monolayer PdSe2 on TaS2
functional: ML-r2SCAN+rVV10
unrelaxed interfacial cleavage energy: 0.31 J/m^2

Al host with N solute at T = 900 K
functional: ML-r²SCAN
grain boundary segregation free energy: -0.31 eV

P-3m1 Ge2Sb2Te5(0001) on R3m BaTiO3(11-20)
functional: ML-r2SCAN+rVV10 with HSE06 band edges
valence band offset E_v(Ge2Sb2Te5) − E_v(BaTiO3): 2.39 eV

PbSeSI2 (space group P-1)
functional: ML-r2SCAN+rVV10
electron effective mass m*: 1.18 m_0

orthorhombic RuSm3CN4(110) surface (space group Imm2)
functional: ML-r²SCAN
E_vac − E_F: 3.06 eV

Ni3Ir/amorphous Al2O3 interface, interfacial oxygen 4.5 nm⁻²
functional: ML-r²SCAN
remark: a learned potential made the glass; this method failed a lab check
metal gate effective work function: 5.52 eV

tetragonal InNbSb (space group P4/nmm)
functional: ML-vdW-DF-cx
formation energy per atom: -0.17 eV atom⁻¹

YbAsS (space group Pnma)
functional: ML-r²SCAN
estimated bandgap: 0.00 eV

LaPa3C4 (space group P4/mmm), (112) surface
functional: an ML model of the study of adsorption in HSE06+D4 (starting from r2SCAN's structures)
ΔE_ads(CO) at the HSE06-D4 level: -2.23 eV

monoclinic C2H4AgN3S2 (space group P2/c), Va_S
functional: ML-r2SCAN with HSE06 band edges
remark: further charges may be stable
ε(0/-) − E_v: 3.04 eV

amorphous Ta0.8Hf0.2O2.4 on 4H-SiC
functional: ML-r2SCAN with hybrid band edges
remark: a learned potential made the glass; this method failed a lab check
conduction-edge offset (Ta0.8Hf0.2O2.4 relative to 4H-SiC): 0.41 eV

trigonal Ca2SrP2 (space group P-3m1), Te_P
functional: ML-r2SCAN+rVV10 with HSE06 band edges
remark: further charges may be stable
ε(+/0) − E_v: 2.28 eV

Zn0.25Cd0.75Se/Cd0.125Mg0.875Te on CdTe(001)
functional: ML-HSE06 + SOC
remark: this method failed a lab check
valence band offset E_v(Zn0.25Cd0.75Se) − E_v(Cd0.125Mg0.875Te): 0.17 eV

amorphous Si66B25P9 oxide
functional: ML-r2SCAN with HSE06's shift
remark: a learned potential made the glass; this method failed a lab check
estimated Tauc optical gap: 8.09 eV

orthorhombic PaInO4(010) surface (space group C222)
functional: ML-r²SCAN
ionization energy: 7.09 eV

HfSi (space group Pnma), (101) surface
functional: ML-GGA-PBEsol
E_vac − E_F: 3.95 eV

monoclinic CrP2O6 (space group C2/c), at 300 K
functional: ML-r2SCAN+U
κ_L (isotopically pure): 3.4 W/m·K

a-Ti20B4P76
functional: ML-r²SCAN
remark: a learned potential made the glass
ΔE_form: -0.40 eV atom⁻¹

amorphous Si78Al22 oxynitride with 17% N
functional: ML-r2SCAN+rVV10
remark: a learned potential made the glass
ΔE_form: -2.61 eV atom⁻¹

tetragonal Zn2AuCo (space group P4/mmm)
functional: ML-r²SCAN
modulus of rigidity: 51 GPa

orthorhombic BiCs3Se4(010) surface (space group P2_12_12_1)
functional: ML-r²SCAN
surface energy γ: 0.14 J/m^2

rhombohedral RbBa3NaP20Pt13 (space group R3)
functional: ML-r²SCAN
hole effective mass m_h*: 0.57 m_0

Cu–Ge(001) interface
functional: ML-r²SCAN
interfacial energy γ: 1.04 J/m^2

trigonal Sn2Bi2Te5 (space group P-3m1)
functional: ML-r2SCAN, quasi-harmonic to first order
average linear CTE at room temperature (r2SCAN): 18.4 10⁻⁶/K